ML-r2SCAN+rVV10 gives a film of nickel fluoride (101) (P4_2/mnm) on iron diphosphide (010) (Pnnm) (remark: this method failed a lab check) a separation work of 1.16 J/m2.
ML-r2SCAN+rVV10 predicts that a film of zinc silicon arsenide (110) (I-42d) on indium arsenide (110) (F-43m) (remark: this method failed a lab check) has a separation work of 0.83 J/m2.
ML-r2SCAN+rVV10 gives a film of ZrCoBi (110) (F-43m) on strontium titanate (110) (Pm-3m), coincidence cell 2 (remark: this method failed a lab check) a separation work of 1.80 J/m2.
ML-r2SCAN+rVV10 predicts that a film of yttrium monosilicide (001) (Cmcm) on FeAl6 (100) (Cmcm) (remark: this method failed a lab check) has a separation work of 2.05 J/m2.